# A fitted model's guesses for real and hypothetical materials (not first-principles results)

Calculations on Zr2Si on Cd2SeTe(001) with ML-r2SCAN with HSE06 band edges (remark: this method failed a lab check) yield a Schottky barrier to the conduction band of -0.03 eV.
With ML-r2SCAN+rVV10, we obtain for AgMg(110) on C-ended Ti3AlC(111) (antiperovskite structure) (remark: this method failed a lab check) an ideal work of separation (W_sep) of 2.60 J/m2.
With ML-r2SCAN+rVV10, we obtain for HfGeO4 (Cmmm) (temperature: 300) a direction-averaged phonon thermal conductivity of the isotopically pure crystal at room temperature from the Boltzmann transport equation with r2SCAN of 20.5 W/m-K.
Calculations on amorphous La59S34Ti7 oxynitride with 21% N with ML-DFT-HSE06 (remark: a learned potential made the glass) yield an estimated gap with tail states of 3.92 eV.
With ML-r2SCAN+rVV10, we obtain for P212121 GeF2(101) on Cm B4C(010) (remark: this method failed a lab check) a separation work of 2.26 J/m2.
With an ML model of the study of a defect (r2SCAN, against HSE06's band edges), we obtain for K_Ca in CaSiP2 (P41212, tetragonal) (remark: further charges may be stable) a defect formation enthalpy at mid-gap EF under the growth conditions most favourable to the defect of 0.76 eV.
Calculations on I_S in ullmannite-type BiIrS with ML-DFT-HSE06 (remark: further charges may be stable) yield a (0/+1) donor level above the valence band of 1.40 eV.
Calculations on Zr14U2AlCr7 (I4/mmm, tetragonal) with ML-DFT-r2SCAN yield a bulk resistivity at room temperature of 153 uOhm cm.